Machine-learning estimates, not calculations

ML-predicted r²SCAN+rVV10 run on cubic YbHg(100)/rhombohedral NaInSe2(10-14) (remark: this method failed a lab check: work of separation) finished: work of separation = 1.88 J/m²
ML-predicted r²SCAN+rVV10 run on rhombohedral Sb(0001)/CsCl-type PrCd(110) finished: work of separation = 1.2 J/m²
ML-predicted r²SCAN+rVV10 run on cubic C(111)/hexagonal Li3As(10-10) finished: work of separation = 1.6 J/m²
ML-predicted r²SCAN+rVV10 run on orthorhombic ScGe2(021)/hexagonal Mg(0001) finished: work of separation = 1.71 J/m²
ML-predicted r²SCAN+rVV10 run on hexagonal PtSb(10-10)/cubic YPt3(110) finished: work of separation = 2.8 J/m²
ML-predicted r²SCAN+rVV10 run on Ta(110) on top of B-terminated MgB2(0001) (remark: this method has passed no lab check, and failed one on pairs that react) finished: work of separation = 7.63 J/m²
ML-predicted r²SCAN+rVV10 run on Mo(110) on top of NiSi(111) (remark: this method has passed no lab check, and failed one on pairs that react) finished: work of separation = 4.26 J/m²
ML-predicted r²SCAN+rVV10 run on P6/mmm BaAg5(0001) on Fddd Ag2SeO4(001) (remark: this method failed a lab check: work of separation) finished: work of separation = 1.52 J/m²
ML-predicted r²SCAN+rVV10 run on Pm-3m TiTc(111) on Fd-3m Si(111) (remark: this method failed a lab check: work of separation) finished: work of separation = 4.87 J/m²
ML-predicted r²SCAN+rVV10 run on monoclinic CuAl(10-1)/cubic BaMoO3(100) finished: work of separation = 1.92 J/m²
ML-predicted r²SCAN+rVV10 run on tetragonal SrGa4(101)/tetragonal Zr3Te(101) finished: work of separation = 2.53 J/m²
ML-predicted r²SCAN+rVV10 run on trigonal SrZn2P2(0001)/cubic K2O(111) finished: work of separation = 0.37 J/m²
ML-predicted r²SCAN+rVV10 run on rhombohedral GaF3(0001)/trigonal CaCd2Sb2(10-11) finished: work of separation = 1.44 J/m²
ML-predicted r²SCAN+rVV10 run on CsCl-type TbZn(111)/rhombohedral MgAl2Se4(0001) (remark: this method failed a lab check: work of separation) finished: work of separation = 1.15 J/m²
ML-predicted r²SCAN+rVV10 run on hexagonal Ti2AlC(0001)/orthorhombic SrCaSn(100) (remark: this method failed a lab check: work of separation) finished: work of separation = 1.4 J/m²
ML-predicted r²SCAN+rVV10 run on trigonal Ti6O(0001)/hexagonal NiSb(0001) finished: work of separation = 4.34 J/m²